Estimates, from a fitted model

# ML-estimated band gap [eV]; ML-estimated linear thermal expansion coefficient [ppm/K]; ML-estimated bulk modulus [GPa]; ML-estimated atomic volume [Å³]; ML-estimated shear modulus μ [GPa]
Ba₀.₀₂Ca₂.₉₈N₂: 1.7 14.3 80 18.62 38.3
Gd₃ScIr₂O₁₀: 0.9 7.5 162 12.52 64
SnP₂: 0.9 12.4 52 20.5 34.2
In₆Te₀.₉₂Se₀.₀₈O₁₂: 3.3 9.7 175 12.23 64
Se₀.₇₃Te₀.₂₇: 1.3 28.0 17.4 28.0 13.1
Li0.2Zn0.8Ge1.8Ga0.2N3: 3.2 5.1 159 11.88 92
Ba₂Y₀.₉₂Eu₀.₀₈SbO₆: 3.9 7.4 148 14.98 84
Ba₃Cu₆As₄S₁₂ (R3): 2.2 13.0 45.5 22.4 23.1
NaAs (P2₁/c): 1.1 30.4 26.5 24.3 13.5
BaCa4S5 (C2/m): 4.1 13.7 58 25.1 36.9
Ba₃CaS₄: 3.7 14.1 49.0 30.1 28.3
Al₂Fe₄Se₄S₃: 0.79 11.4 44.4 20.3 22.2
CuAl0.27B0.73Se2: 2.9 9.3 90 18.31 38.4
PO(BS2)3: 3.4 16.3 14.0 21.6 9.6
Cu₆Hg₃In₄S₁₂: 1.0 7.7 68 21.3 23.4
BaCdSi2S6: 3.5 11.7 36.9 23.5 18.9